Crystal, Symmetry, Theory, Hydrostatic bulk modulus [GPa]
orthorhombic YSc2Al9, "Cmmm, #65", ML-r²SCAN, 89